Machine-learning estimates for known or invented materials

With ML-DFT-r2SCAN, we obtain for Po and Te on each other's sites in Po2Te in C2 (charge: 0) a close anti-site pair energy of 0.0 eV.
Calculations on amorphous Mg28.3Si15.9O47.5N8.4 with ML-r2SCAN+rVV10 (remark: a learned potential made the glass) yield a ρ of 2.9 g/cm3.
With ML-HSE06 with spin–orbit coupling, we obtain for the junction between MgSe0.6875S0.3125 and In0.5625Ga0.4375As0.3125Sb0.6875 on a (001) InP substrate (remark: this method failed a lab check) a conduction-band offset (second layer minus the first layer) of -0.7 eV.
With ML-r2SCAN+rVV10, we obtain for Pm-3m FeRh(100) on P63/mmc Ti2InN(10-11) (remark: this method failed a lab check) a work of separation per unit area of 3.9 J/m^2.
Calculations on orthorhombic MnSbSe2Br in Pnma with ML-r2SCAN+rVV10 yield a hole effective mass mp* of 1.5 mₑ.
With ML-G0W0 with spin-orbit coupling, we obtain for orthorhombic Ba2YScAg2Te6 in Cmcm a predicted bandgap energy of 1.4 eV.
With ML-r2SCAN+rVV10, we obtain for orthorhombic Tl2LiCl3 in Pnma (remark: without LO-TO splitting) an ω_max(Γ) of 369 cm⁻¹.
With ML-DFT-r2SCAN, we obtain for Dion–Jacobson RbLaNb2O7 in Imma an enthalpy of formation of -3.1 eV/atom.
Calculations on trigonal MgO2H2(0001) covered by fcc Pb(111) with ML-r2SCAN+rVV10 (remark: this method failed a lab check) yield a work of separation per unit area of 0.3 J/m^2.
Calculations on orthorhombic Cr2WMo2O12 in Pbcn with ML-DFT-r2SCAN yield an average electron effective mass of 6 mₑ.
With ML-DFT-r2SCAN, we obtain for Tm3Ta3TiC6 in P2/m (remark: 4f levels left out) a predicted bandgap energy of 0.0 eV.
With ML-r2SCAN, from the Fermi surface, we obtain for trigonal ScMg7N2 in P-3m1 an average plasma frequency ωp of 4.7 eV.